Machine-learning estimates (not first-principles results)

[ML-r2SCAN with HSE06 band edges] monoclinic Sc2Se3 (scandium sesquiselenide) [#12], substitutional zirconium on the scandium site, in the growth limit that most favours this defect (remark: further charges may be stable): formation energy with Fermi level in mid gap = -0.5 eV
[an ML model of the study of a defect (r2SCAN, against HSE06's band edges)] triclinic Ga5BC3N2 [#2], interstitial silver atom (remark: further charges may be stable): defect's formation energy in mid-gap, under the growth that favours it = 3.7 eV